## V5As4 [I4/m]
ML-r²SCAN results
vibrational free energy (600 K): -116 meV/atom